Estimated by a model fitted to DFT

monoclinic ZrO2, nitrogen replacing an oxygen atom paired with tin replacing a zirconium atom
functional: surrogate HSE06
remark: shallow levels aren't counted
transition level for +5/+4 relative to the VBM: 0.9 eV

wurtzite GaN, hafnium atom occupying a gallium site paired with a fluorine interstitial
functional: surrogate HSE06
remark: shallow levels aren't counted
+1/0 ionization level above the VBM: 0.23 eV

wurtzite AlN, substitutional Mn on the Al site immediately neighbouring the Li-on-Al substitution
functional: surrogate HSE06
remark: shallow levels aren't counted
+2/+1 charge-state transition energy above the VBM: 0.15 eV

quartz-type GeO2, substitutional Y on the Ge site and Ga occupying one Ge site on neighbouring sites
functional: estimated HSE06
remark: shallow levels aren't counted
-1/-2 thermodynamic level (from VBM): 3.2 eV

α-Al2O3, substitutional hafnium on the aluminum sublattice next to a tantalum atom occupying an aluminum site
functional: ML-estimated HSE06
remark: shallow levels aren't counted
-2/-3 level, VBM-referenced: 7.82 eV

zinc-blende GaAs [F-43m], nearest-neighbor pair of a K_Ga substitution and substitutional Ga on the As sublattice
functional: ML-HSE06
remark: shallow levels aren't counted
transition level above valence band (0/-1): 0.61 eV

diamond-cubic Ge [Fd-3m], Bi_Ge-Cl_Ge pair
functional: surrogate HSE06
remark: shallow levels aren't counted
transition level above valence band (+2/+1): 0.34 eV

Si-I, carbon at a silicon site paired with palladium replacing a silicon atom
functional: ML-HSE06
remark: shallow levels aren't counted
E(0/-1) − E_VBM: 0.95 eV

HfZrO4 [Pc], complex of Al occupying one Hf site and a single Si atom replacing Zr at nearest-neighbour separation, an ordered alloy
functional: surrogate HSE06
remark: shallow levels aren't counted
transition level above valence band (0/-1): 1.13 eV

monoclinic HfO2 [P21/c], nearest-neighbor pair of interstitial Cr and substitutional La on the Hf sublattice
functional: ML-HSE06
remark: shallow levels aren't counted
thermodynamic charge transition level (+2/+1) from the valence band: 2.35 eV

α-quartz SiO2, F on the O sublattice as a nearest neighbour of one K atom in an interstitial position
functional: ML-estimated HSE06
remark: shallow levels aren't counted
thermodynamic charge transition level (+2/0) from the valence band: 3.86 eV

4H-SiC, interstitial F atom and the Cl_i defect side by side
functional: estimated HSE06
remark: shallow levels aren't counted
location of ε(+2/0) above the valence band edge: 0.63 eV

MgO [Fm-3m], Te on the O site paired with a K interstitial
functional: ML-HSE06
remark: shallow levels aren't counted
+2/+1 level relative to the VBM: 1.21 eV

hexagonal La2O3, Lu on La's site next to Te on O's site
functional: ML-HSE06
remark: shallow levels aren't counted
-1/-2 thermodynamic level (from VBM): 5.18 eV

cubic Y2O3 [Ia-3], Sn_Y-V_Y complex
functional: ML-estimated HSE06
remark: shallow levels aren't counted
(+1/-2) level measured from the valence band maximum: 1.68 eV

hafnon (HfSiO4), nearest-neighbor pair of Ti on the Hf site and Sc at a Hf site
functional: surrogate HSE06
remark: shallow levels aren't counted
thermodynamic charge transition level (-1/-2) from the valence band: 4.15 eV

rutile SnO2 [P42/mnm], C atom at an interstitial site paired with a Li interstitial
functional: surrogate HSE06
remark: shallow levels aren't counted
ε(+1/0) − E_V: 2.81 eV